However they are worded, all statements below give machine-learned estimates of the named method's results, not calculations or measurements. Some random noise has been added.

The pair binding energy obtained with surrogate HSE06 for a defect pair in quartz-type GeO2 with the Cr interstitial next to the As_Ge substitutional defect (remark: all defects neutral) is 1.6 eV.
[surrogate r2SCAN] The best-site segregation energy (interface minus semiconductor interior) for Ag at an interstitial site at the interface between Er5Si3 and Ge(111) (remark: an idealized interface) is -2.7 eV.
Turning to vanadium substituting for Ge with substitutional Nb as its nearest neighbour in germanium, the surrogate HSE06 pair dissociation energy (energy needed to split the neutral pair into isolated neutral defects) amounts to about 0.8 eV.
The predicted pair binding energy (energy of the isolated neutral defects minus that of the neutral pair) for an extra Pd atom between lattice sites as a nearest neighbour of the Au-on-Si substitution in Si (Fd-3m), using surrogate HSE06, is 1.2 eV.
Applied to SiC (P63mc) containing the Ga_Si substitutional defect and Mo occupying one Si site as nearest neighbours, surrogate HSE06 gives the pair binding strength (energy by which the neutral pair lies below its separate neutral constituents) as about 1.0 eV.
We report the surrogate r2SCAN+rVV10 work of separation (relaxed separated slabs minus the joined interface, per unit area, with the impurity on its preferred side) for the Sn(100)-on-rock salt-type LiF(001) interface carrying 0.25 ML of C (remark: this method failed a lab check: a work of adhesion's change between two substrates) as 0.3 J/m².
Surrogate HSE06 interstitial trapping energy (energy before capture minus energy after, neutral charge states throughout) for the dopant-decorated vacancy GaV in germanium with an extra Ag atom between lattice sites attached: 3.5 eV.
We report the surrogate r2SCAN dopant segregation energy (best interface site relative to the semiconductor interior, negative if the interface is preferred) for the Ru interstitial at the interface of ZrGe2 on Si(001) (remark: an idealized interface) as -2.07 eV.
Within surrogate r2SCAN+rVV10, the impurity-modified work of separation for the interface between RuAl(110) and NbB(111) (CrB structure) containing an amount of Cr equivalent to 1/2 ML (remark: this method has passed no lab check, and failed one on pairs that react) comes to about 4.2 J/m2.
